Sr4Ni17As8 (space group P2/c)
functional: ML-r2SCAN meta-GGA
daylight transmittance of a 10 nm film: 34.1 %

orthorhombic Cs₅SiBi₂ (space group No. 55)
functional: ML-r2SCAN+rVV10
daylight transmittance of a 10 nm film: 48.5 %

tetragonal Sc₂Pt₂Al (space group No. 127)
functional: ML-r2SCAN meta-GGA
daylight transmittance of a 10 nm film: 32.1 %

monoclinic Ga₄Cu₃Sb₉Pt₂₈ (space group No. 9)
functional: ML-r2SCAN meta-GGA
daylight transmittance of a 10 nm film: 20.6 %

hexagonal CaY₂Ga₆ (space group No. 191)
functional: ML-r2SCAN meta-GGA
daylight transmittance of a 10 nm film: 30.5 %

Cd2VO3 (space group Immm)
functional: ML-r2SCAN meta-GGA
daylight transmittance of a 10 nm film: 74.8 %

tetragonal La₂Rh₃CuSi₄ (space group No. 115)
functional: ML-r2SCAN meta-GGA
daylight transmittance of a 10 nm film: 41.1 %

TiPb3Al2C2 (space group P3m1)
functional: ML-r2SCAN meta-GGA
daylight transmittance of a 10 nm film: 24.2 %

MgZn7Ga6Au10 (space group Pmma)
functional: ML-r2SCAN meta-GGA
daylight transmittance of a 10 nm film: 20.9 %

Ti20Al3Si9 (space group Pm)
functional: ML-r2SCAN meta-GGA
daylight transmittance of a 10 nm film: 23.4 %

tetragonal Y₂Ni₃AlSi₄ (space group No. 115)
functional: ML-r2SCAN meta-GGA
daylight transmittance of a 10 nm film: 27.6 %

monoclinic AuBi₂SnSe₄ (space group No. 10)
functional: ML-r2SCAN+rVV10
daylight transmittance of a 10 nm film: 13.6 %

triclinic SrLi₂Ca₇Zr (space group No. 2)
functional: ML-r2SCAN meta-GGA
daylight transmittance of a 10 nm film: 55.3 %

orthorhombic MgZr₂Rh₅ (space group No. 71)
functional: ML-r2SCAN meta-GGA
daylight transmittance of a 10 nm film: 18.9 %

tetragonal Cu₃RuTe₄ (space group No. 121)
functional: ML-r2SCAN meta-GGA
daylight transmittance of a 10 nm film: 40.0 %

triclinic Co₂PtSe₄ (space group No. 2)
functional: ML-r2SCAN meta-GGA
daylight transmittance of a 10 nm film: 27.9 %